Neural-network predictions for real and hypothetical materials.

At the ML-r2SCAN and r2SCAN+rVV10 level, Sr[B(SeH)4]2 in P-1 shows a high-frequency dielectric constant of 4.24.
At the ML-DFT (r2SCAN) level, Ag2CO3 in P21/m shows an ε∞ (r2SCAN) of 4.30.